Task: estimate the ML-r2SCAN+rVV10 result for Sr2GaSbO (No. 11) (at 300 K).
Answer: κL (isotopically pure) 3.2 W/m-K

Task: estimate the ML-r²SCAN result for K3Sc(BO3)2 (No. 87) (at 300 K).
Answer: κL (isotopically pure) 1.46 W/m-K

Task: estimate the ML-r²SCAN result for K2CdMoSO6 (No. 2) (at 300 K).
Answer: κL (isotopically pure) 0.69 W/m-K

Q: What does ML-r²SCAN give for CuGaSeS (No. 24)?
A: The isotropic average of the lattice thermal conductivity tensor at 300 K without isotopic disorder (phonon Boltzmann equation, r2SCAN meta-GGA) is 7.3 W/m-K.

Task: estimate the ML-r2SCAN+rVV10 result for K2TeSe4 (No. 12) (at 300 K).
Answer: κL (isotopically pure) 1.09 W/m-K

Task: estimate the ML-r2SCAN+U result for WO(PO4) (C2/c) (at 300 K).
Answer: κL (isotopically pure) 7.0 W/m-K

Q: What does ML-r2SCAN+rVV10 give for BaSrGeSe4 (No. 11) (at 300 K)?
A: The κL (isotopically pure) is 0.53 W/m-K.

Task: estimate the ML-r²SCAN result for Al3Tl3SiHg4F24 (No. 74) (at 300 K).
Answer: κL (isotopically pure) 0.58 W/m-K

Task: estimate the ML-r²SCAN result for KNaSi2O5 (No. 2) (temperature: 300).
Answer: isotropic average of the lattice thermal conductivity tensor at 300 K without isotopic disorder (phonon Boltzmann equation, r2SCAN meta-GGA) 1.96 W/m-K

Task: estimate the ML-r²SCAN result for Zn16SbP7N24 (No. 6) (at 300 K).
Answer: κL (isotopically pure) 18.2 W/m-K

Q: What does ML-r2SCAN+rVV10 give for Rb2MgGe2MoSe9 (C2/m) (at 300 K)?
A: The κL (isotopically pure) is 0.46 W/m-K.

Task: estimate the ML-r²SCAN result for Al4Si3O12 (P21212) (at 300 K).
Answer: κL (isotopically pure) 14.6 W/m-K

Q: What does ML-r2SCAN+rVV10 give for Ca2SbAt (No. 166) (temperature: 300)?
A: The isotropic average of the lattice thermal conductivity tensor at 300 K without isotopic disorder (phonon Boltzmann equation, r2SCAN meta-GGA) is 1.40 W/m-K.

Q: What does ML-r2SCAN+rVV10 give for Hg3Ga2Se6 (No. 146)?
A: The isotropic average of the lattice thermal conductivity tensor at 300 K without isotopic disorder (phonon Boltzmann equation, r2SCAN meta-GGA) is 0.50 W/m-K.

Task: estimate the ML-r²SCAN result for Mg2PdTe2 (No. 122).
Answer: isotropic average of the lattice thermal conductivity tensor at 300 K without isotopic disorder (phonon Boltzmann equation, r2SCAN meta-GGA) 1.95 W/m-K

Task: estimate the ML-r²SCAN result for Tl3V9Cr6Pd2S28 (No. 1).
Answer: isotropic average of the lattice thermal conductivity tensor at 300 K without isotopic disorder (phonon Boltzmann equation, r2SCAN meta-GGA) 1.13 W/m-K

Q: What does ML-r2SCAN+rVV10 give for BaSnSb2 (No. 122) (temperature: 300)?
A: The isotropic average of the lattice thermal conductivity tensor at 300 K without isotopic disorder (phonon Boltzmann equation, r2SCAN meta-GGA) is 0.45 W/m-K.

Q: What does ML-r²SCAN give for ordered AlSb0.5P0.5 (No. 122) (temperature: 300)?
A: The isotropic average of the lattice thermal conductivity tensor at 300 K without isotopic disorder (phonon Boltzmann equation, r2SCAN meta-GGA) is 35 W/m-K.

Task: estimate the ML-r²SCAN result for AlIrO3 (No. 161).
Answer: isotropic average of the lattice thermal conductivity tensor at 300 K without isotopic disorder (phonon Boltzmann equation, r2SCAN meta-GGA) 42 W/m-K

Q: What does ML-r²SCAN give for H5C2SNO (No. 15)?
A: The isotropic average of the lattice thermal conductivity tensor at 300 K without isotopic disorder (phonon Boltzmann equation, r2SCAN meta-GGA) is 1.74 W/m-K.

Task: estimate the ML-r²SCAN result for Ag2HgSiTe4 (No. 31).
Answer: isotropic average of the lattice thermal conductivity tensor at 300 K without isotopic disorder (phonon Boltzmann equation, r2SCAN meta-GGA) 0.48 W/m-K

Task: estimate the ML-r²SCAN result for Ba2AcSbO6 (No. 148) (at 300 K).
Answer: κL (isotopically pure) 1.01 W/m-K

Task: estimate the ML-r²SCAN result for Ba2ThHfO6 (No. 178).
Answer: isotropic average of the lattice thermal conductivity tensor at 300 K without isotopic disorder (phonon Boltzmann equation, r2SCAN meta-GGA) 2.03 W/m-K

Task: estimate the ML-r²SCAN result for Bi2MnSnS6 (No. 7) (at 300 K).
Answer: κL (isotopically pure) 0.99 W/m-K